The following values are all machine-learning estimates of the named functional's results, rather than calculations or measurements. Some random noise has been added.

Result for the complex formed when the Pd_i defect joins a cluster of three Mg substituted next to a vacancy in diamond-cubic Ge, ML-estimated HSE06 level, interstitial binding energy (relative to the existing neutral cluster and a distant neutral interstitial, positive if bound): about 1.92 eV.
The ML-estimated HSE06 result for the binding energy (positive if they attract) (between neutral defects) of Bi on Te's site next to H on Te's site in zinc-blende CdTe (F-43m) is 0.78 eV.
Applied to Bi on N's site next to Y on B's site in h-BN (P63/mmc), ML-estimated HSE06 gives the binding energy E_b for neutral defects (energy cost of separating the pair) as 2.77 eV.
For reference, the ML-estimated r2SCAN+rVV10 impurity-modified work of separation for Au(111) on rock salt-type KCl(001) with O at 0.44 monolayer coverage between them (remark: this method failed a lab check: a work of adhesion's change between two substrates) is about 0.3 J m⁻².
As for NiAl(110) on SrO-ended cubic perovskite-type SrTiO3(001) with 7.7 N atoms per square nanometre where the two meet (remark: this method failed a lab check: a work of adhesion's change between two substrates), the relaxed interfacial work of separation with ML-estimated r2SCAN+rVV10 comes out at 0.8 J m⁻².
The short answer is that the ML-estimated HSE06 binding energy (positive if they attract) (between neutral defects) for the (Sb_{Ge} + Ta_{Ge}) complex in zinc-blende SiGe (ordered mixed crystal) is about 0.3 eV.
With exchange and correlation described by ML-estimated HSE06, the interstitial trapping energy (energy before capture minus energy after, neutral charge states throughout) for the vacancy-centred Sn3V cluster in diamond-cubic Ge (Fd-3m) with an extra Zr atom between lattice sites attached is 1.5 eV.
For the pair binding energy (neutral defects, positive means attraction) of the tungsten-silver pair (W$_{Ge}$–Ag$_{i}$) in zinc blende Si$_{0.5}$Ge$_{0.5}$ (ordered mixed crystal), ML-estimated HSE06 yields 1.64 eV.
We report the ML-estimated r2SCAN relaxed work of separation (cost per unit area of detaching the film, with the impurity on the more favourable face) for TaN(001) (rock salt type) coated with Cr(110), with S at an areal density of 13.9 nm^-2 at the boundary (remark: not checked against measurements) as about 0.59 J m⁻².
In ML-estimated HSE06, the binding energy (neutral pair from neutral constituents, isolated defects minus complex) associated with the Nb_Ge–Pd_Ge complex in zincblende SiGe (F-43m, ordered alloy structure) is 1.7 eV.
Going by ML-estimated r2SCAN, the relaxed interfacial work of separation for an overlayer of Cu(111) on ilmenite-type ZnTiO3(0001) with 4.5e14 F atoms per square centimetre at the buried interface (remark: not checked against measurements) should be 0.2 J m⁻².
The table lists the ML-estimated HSE06 binding energy Eb (positive if bound) for neutral pair from neutral constituents for the Fᵢ-Na(Ge) complex in zincblende SiGe (ordered arrangement of the alloy atoms) as 2.8 eV.
For the pairing energy (energy cost of separating the pair) for neutral pair from neutral constituents for a vacancy of N next to interstitial Sc in BN (F-43m), the ML-estimated HSE06 value is 7.09 eV.
The ML-estimated r2SCAN relaxed film-substrate work of separation for the interface between In(101) and aluminium diboride-type ScB2(10-11) containing 2.4 Si atoms per square nanometre (remark: not checked against measurements) is 1.3 J m⁻².
Question: For Co(0001) bonded to rock salt-type LiF(001) with Cl at a coverage of 1/2 ML in between (remark: this method failed a lab check: a work of adhesion's change between two substrates), what is the work of adhesion (energy per area to part the interface into relaxed surfaces, leaving the impurity where the energy is lower) in ML-estimated r2SCAN+rVV10? Answer: 0.39 J m⁻².
